Surrogate-model predictions

Crystal & Functional & Remark & Work of separation [J/m²] \\
\hline
Sn (100) in contact with Li$_2$SiO$_3$ (100) (lithium metasilicate type) & estimated r²SCAN+rVV10 & this method failed a lab check: a work of adhesion's change between two substrates & 0.3 \\